Task: estimate the ML model of the study of adsorption in HSE06 (starting from r2SCAN's structures) result for a (001) slab of strontium bismuth vanadium oxide (Sr₂BiVO₆) (space group No. 99).
Answer: adsorption energy E_ads of H at the HSE06 level -0.3 eV

Task: estimate the ML-r2SCAN+rVV10 result for ordered ScNb₃SnTe₀.₅Se₀.₅ (space group No. 46).
Answer: plasma frequency ω_p 2.3 eV

Task: estimate the ML-r2SCAN+rVV10 with HSE06 band edges result for F-43m ZnS(111)A with a R-3m Sr₂NBr(10-11) overlayer.
Answer: VBO (Sr₂NBr relative to ZnS) 1.3 eV

Task: estimate the ML model of a learned potential result for glassy Ta₂O₅/La₂O₃-doped SiO₂ (11.4 mol% Ta₂O₅ and 2.9 mol% La₂O₃).
Answer: mass per unit volume 3.4 g/cm³

Task: estimate the ML-r2SCAN+rVV10 with HSE06 band edges result for R-3m CdCN₂(01-12) with a Fm-3m SnTe(111) overlayer.
Answer: VBO (SnTe relative to CdCN₂) 1.8 eV

Task: estimate the ML-r2SCAN+rVV10 result for Sr₃As₄Te₃ (space group No. 13).
Answer: electron effective mass m* 0.4 mₑ

Task: estimate the ML-r2SCAN+rVV10 with HSE06 band edges result for Fm-3m Al(111) on Pnma YScO3(001) (remark: this method failed a lab check).
Answer: Φ_Bn 2.3 eV

Q: What does ML-r2SCAN give for Ni₃Ca in contact with amorphous SiO₂ (remark: a learned potential made the glass)?
A: The W_sep (unrelaxed) is 1.8 J/m².

Task: estimate the ML-r2SCAN+rVV10 result for LiF(110) with a W(110) overlayer (remark: this method failed a lab check).
Answer: separation work 0.7 J/m²

Q: What does ML-r2SCAN give for Sr₃NbAs₃O (space group No. 31) (at 300 K)?
A: The lattice contribution to thermal conductivity in the isotopically pure limit is 2.9 W/mK.

Task: estimate the ML-HSE06 result for strontium calcium tin nitride (Sr₈Ca₄Sn₄N₃) (space group No. 12).
Answer: predicted bandgap energy 0.0 eV

Q: What does ML-r2SCAN give for BaLi₂SiO₄ (space group No. 23)?
A: The m_h* is 2.9 mₑ.

Task: estimate the ML-r2SCAN+rVV10 with HSE06 band edges result for BeAl₂O₄(101) with a Rh(111) overlayer.
Answer: Φ_Bn 5.0 eV

Task: estimate the ML-r2SCAN result for Ba₂Mg₆Mn₄In₃Cu₃Ag₁₂ (space group No. 156).
Answer: formation energy -0.1 eV/atom

Task: estimate the ML-HSE06 result for SrAu2(SO4)4 (space group Fddd).
Answer: optical dielectric constant 2.8

Task: estimate the ML-HSE06 + spin-orbit coupling result for Hg₀.₂₅Cd₀.₅₆₂₅Mg₀.₁₈₇₅Te/HgₓMg₁₋ₓTe (x = 0.5625), coherently strained to (001)-oriented CdTe (remark: this method failed a lab check).
Answer: VBO (Hg₀.₂₅Cd₀.₅₆₂₅Mg₀.₁₈₇₅Te relative to Hg₀.₅₆₂₅Mg₀.₄₃₇₅Te) 0.0 eV